Predictions of a model fitted to DFT for known or invented materials.

| Formula | Symmetry | Case | Method | Remark | Result |
|---|---|---|---|---|---|
| CuGaNi | Pnma | - | ML-DFT (r2SCAN) | - | estimated band-gap energy 0.00 eV |
| BrCl5Rb2Ru | I4mm | - | ML-hybrid DFT (HSE06) | - | electronic dielectric constant 3.33 |
| Ba5SnTe6 | C2/m | fluorine dopant on a tellurium site (FTe) | ML-hybrid DFT (HSE06) | further charges may be stable | (+/0) thermodynamic transition level above the valence band edge 2.13 eV |
| NaCd2F5 | Cmcm | - | ML-hybrid DFT (HSE06) | - | estimated band-gap energy 5.37 eV |
| CuFeLa3Li3Rh | P21/m | - | ML-DFT (r2SCAN) | - | unscreened plasma frequency 1.87 eV |
| Ti3Sn/a-Al2O3 | - | - | ML-DFT (r2SCAN) | a learned potential made the glass | unrelaxed interfacial separation energy per unit area 1.63 J/m² |
| Ge2IrNi | P21/m | - | ML-r2SCAN+rVV10 | - | unscreened plasma frequency 3.94 eV |
| F-43m HoNiSb(110) on R-3m NaLuS2(0001) | - | - | ML-r2SCAN+rVV10 with HSE06 band edges | 4f levels left out | valence band offset Ev(HoNiSb) − Ev(NaLuS2) 1.88 eV |
| amorphous aluminum indium tungsten zirconium oxide (Al0.45In0.3W0.17Zr0.08O1.795) | - | - | ML-r2SCAN+rVV10 | a learned potential made the glass | formation energy per atom -2.63 eV/atom |
| Au6MnMo4Ni2O16Sc2V | P222 | - | ML-r2SCAN+U | - | formation enthalpy -1.73 eV/atom |
| AsLi3MgO11Pt3 | Cm | - | ML-DFT (r2SCAN) | - | optical dielectric constant calculated with r2SCAN 5.52 |
| VAs4O12 | C2/m | - | ML-r2SCAN+U | - | valence-band hole effective mass 11.6 m₀ |
| ZrN(100) covered by WSe2(0001) | - | - | ML-r2SCAN+rVV10 | this method failed a lab check | ideal work of separation (W_sep) 0.95 J/m² |
| ErSi12(110) slab | Fm-3m | - | ML-DFT (r2SCAN) | - | electron work function 4.53 eV |
| Bi2Te2Se(0001) covered by GaAs(110) | - | - | ML-r2SCAN+rVV10 | this method failed a lab check | ideal work of separation (W_sep) 0.25 J/m² |
| Be3S4(102) slab | P-1 | - | ML-r2SCAN+U+rVV10 | - | valence band maximum below the vacuum level 6.32 eV |
| YF3 (yttrium trifluoride) | Pnma | lithium at an interstitial site (Li_{i}) | ML-r2SCAN with HSE06 band edges | further charges may be stable | (+/0) thermodynamic transition level above the valence band edge 8.67 eV |
| Rh7Sc4Si6 | Imm2 | - | ML-DFT (r2SCAN) | - | estimated band-gap energy 0.00 eV |
| CsO2Sb | C2/c | calcium dopant on a cesium site (CaCs) | ML-hybrid DFT (HSE06) | further charges may be stable | (0/-) thermodynamic transition level above the valence band edge 3.13 eV |
| SrH2Cl4 | Fdd2 | (001) surface | ML-DFT (r2SCAN) | - | specific surface energy 0.12 J/m² |
| CrMgO5 | P1 | - | ML-r2SCAN+U and HSE06 | - | static dielectric constant 6.19 |
| B24C4PdYb | Imm2 | temperature: 300 | ML-DFT (r2SCAN) | - | r2SCAN-BTE orientationally averaged lattice thermal conductivity at 300 K in the isotopically pure limit 26.2 W/mK |
| Al0.375Ga0.625P0.4375Sb0.5625/In0.25Al0.75As0.875Sb0.125 on GaSb(001) | - | - | ML-HSE06 + SOC | this method failed a lab check | conduction band offset Ec(In0.25Al0.75As0.875Sb0.125) − Ec(Al0.375Ga0.625P0.4375Sb0.5625) 0.03 eV |
| CaGa2Mg2P4 | R-3m | temperature: 300 K | ML-DFT (r2SCAN) | - | isotopically pure lattice thermal conductivity 6.4 W/mK |
| paraelectric CDP | - | - | ML-hybrid DFT (HSE06) | - | estimated band-gap energy 7.12 eV |
| NbSc6Te2(10-10) slab | P-62m | - | ML-DFT (LDA) | - | electron work function 3.40 eV |
| Rb2ThSi3O9 | P63/m | - | ML-DFT (r2SCAN) | - | valence-band hole effective mass 4.8 m₀ |
| Ac3C2LaO12Sr2 | R3 | - | ML-DFT (r2SCAN) | - | conduction-band effective mass 1.40 m₀ |
| bilayer of Cu3Te2O6Br2 | - | - | ML-r2SCAN+rVV10 | this method failed a lab check | work of adhesion (Wad) 0.272 J/m² |
| Na2Te(110) covered by ZnV2O6(201), lattice match 2 | - | - | ML-r2SCAN+rVV10 | this method failed a lab check | ideal work of separation (W_sep) 0.60 J/m² |
| CdSe0.375Te0.625/In0.125Al0.125Ga0.75Sb on GaSb(001) | - | - | ML-HSE06 + SOC | this method failed a lab check | conduction band offset Ec(In0.125Al0.125Ga0.75Sb) − Ec(CdSe0.375Te0.625) 0.36 eV |
| amorphous P42Ga13Sb26Te19 | - | - | ML-r2SCAN+rVV10 | a learned potential made the glass | density 4.87 g cm⁻³ |